Calculated results with some random noise added

A-type La2O3, Ge on La's site next to Hf on La's site / approximate HSE06 (remark: the host may rearrange around Ge_La–Hf_La(0)) / CBM-referenced depth of ε(+2/0): 2.11 eV
β-Si3N4, interstitial oxygen / approximate HSE06 / transition level below conduction band (+1/0): 5.75 eV
HfZrO4 [Pc], N occupying one O site and the N_O substitutional defect side by side, an ordered alloy / approximate HSE06 / CBM-referenced depth of ε(+3/+2): 3.07 eV
zinc-blende GaAs [F-43m], substitutional boron on the gallium sublattice paired with the gallium vacancy / approximate HSE06 (remark: B_Ga–v_Ga can rearrange into a lower defect) / -1/-2 thermodynamic level below the CBM: 0.62 eV